ML estimates for possibly hypothetical materials (not first-principles results).

ML-DFT-r2SCAN run on IrNi4V (#216) finished: second-order elastic constant C11 = 422 GPa
ML-DFT-r2SCAN run on Au9Fe3Sr (#12) finished: absorptive part of the interband relative permittivity at 1.5 eV = 26.4
ML-DFT-r2SCAN run on CdO6V2 (#15) finished: phonon free energy at 298 K = 39 meV per atom
ML-r²SCAN+rVV10 run on As18NaSb7Sn10 (#10) finished: cell volume per atom = 25.4 Å³ per atom
ML-DFT-r2SCAN run on O12RaSn4Zn3 (#204) finished: predicted band gap including spin-orbit coupling = 1.68 eV
ML-r²SCAN+rVV10 run on Na3K3HgCl8 (R-3m) finished: mh* (ab plane) = 5.0 mₑ
ML-DFT-r2SCAN run on AlBi2MoO6 (#14) finished: κL,min = 1.25 W m-1 K-1
ML-r²SCAN+rVV10 run on DyS2Se8Tl7V2 (#166), at 300 K finished: 90% thermal conductivity accumulation frequency = 98 cm^-1
ML-DFT-r2SCAN run on O4RhY (#14), (10-1)-oriented surface, from the bulk band edges finished: CBM depth below vacuum = 5.94 eV
ML-DFT-r2SCAN run on La9NbNi26Si4 (#12) finished: second-order elastic constant C44 = 39.7 GPa
ML-r²SCAN+U run on AuF5Mg (#15) finished: effective hole mass for density of states calculations = 8.8 mₑ
ML-DFT-r2SCAN run on N32SiZr31 (#221) finished: second-order elastic constant C12 = 134 GPa